Estimates for ideal, clean interfaces

a film of TaC (100) on PdS (001) was studied in ML-predicted r2SCAN+rVV10 (remark: this method failed a lab check: work of separation), where its work of separation equals 1.83 J/m².
a film of SiTe2 (0001) on Cu3PSe4 (010) was studied in ML-predicted r2SCAN+rVV10 (remark: this method failed a lab check: work of separation), where its work of separation equals 0.28 J/m².
Within ML-predicted r2SCAN+rVV10, a film of Cs2GeF6 (111) on hexagonal MoTe2 (0001) is found to have a work of separation of 0.2 J/m².
Within ML-predicted r2SCAN+rVV10, a film of BaBr2 (100) on SnO2 (100) is found to have a work of separation of 0.74 J/m².
Within ML-predicted r2SCAN+rVV10, a film of RuO2 (100) on Ta2C (0001) is found to have a work of separation of 5.18 J/m².
a film of BaMoO4 (101) on Rb2HgO2 (110) was studied in ML-predicted r2SCAN+rVV10, where its work of separation equals 0.66 J/m².
Within ML-predicted r2SCAN+rVV10, a film of Zr (10-11) on La2O2Se (01-11) (remark: this method failed a lab check: work of separation) is found to have a work of separation of 1.66 J/m².
P63mc MoN(11-20) on P42/mnm TaO2(101) was studied in ML-predicted r2SCAN+rVV10, where its work of separation equals 3.5 J/m².
Within ML-predicted r2SCAN+rVV10, a film of Ba5Ta4O15 (0001) on SrZnO2 (001) is found to have a work of separation of 0.73 J/m².
a film of AuSn (10-10) on LaSeF (10-10) was studied in ML-predicted r2SCAN+rVV10 (remark: this method failed a lab check: work of separation), where its work of separation equals 0.38 J/m².
Within ML-predicted r2SCAN+rVV10, a film of hexagonal GaN (11-20) on Ag2SO4 (001) is found to have a work of separation of 1.05 J/m².
Within ML-predicted r2SCAN+rVV10, Ccce AuSn4(110) on I4/mcm V5Si3(100) is found to have a work of separation of 3.1 J/m².
a film of B6P (10-11) on RbTmO2 (10-14) was studied in ML-predicted r2SCAN+rVV10, where its work of separation equals 1.38 J/m².
a film of RuO2 (101) on YSi (010) was studied in ML-predicted r2SCAN+rVV10, where its work of separation equals 3.11 J/m².
a film of Hf2Si (211) on Co2B (110) was studied in ML-predicted r2SCAN+rVV10, where its work of separation equals 4.74 J/m².
Within ML-predicted r2SCAN+rVV10, Pnnm PtGe2(110) on I4/mmm In(110) is found to have a work of separation of 1.24 J/m².
a film of ScPt (110) on AgBr (100) was studied in ML-predicted r2SCAN+rVV10 (remark: this method failed a lab check: work of separation), where its work of separation equals 1.4 J/m².
P63/mmc K3Sb(0001) on P-3m1 CaMg2Sb2(0001) was studied in ML-predicted r2SCAN+rVV10, where its work of separation equals 0.54 J/m².
Within ML-predicted r2SCAN+rVV10, a film of GeSe (100) on KSnAs (10-10) is found to have a work of separation of 0.46 J/m².
Fd-3m LaMg2(100) on Pm-3m CsAu(100) was studied in ML-predicted r2SCAN+rVV10 (remark: this method failed a lab check: work of separation), where its work of separation equals 1.39 J/m².
a film of CuSe2 (001) on CuSbS2 (001) was studied in ML-predicted r2SCAN+rVV10 (remark: this method failed a lab check: work of separation), where its work of separation equals 0.61 J/m².
Within ML-predicted r2SCAN+rVV10, a film of Bi4Se3 (0001) on HoHg (111) is found to have a work of separation of 2.52 J/m².
Within ML-predicted r2SCAN+rVV10, a film of Ir (110) on Fe (110) is found to have a work of separation of 5.12 J/m².
Within ML-predicted r2SCAN+rVV10, P-6m2 WC(11-20) on P4/mbm Hf3Ge2(110) is found to have a work of separation of 4.82 J/m².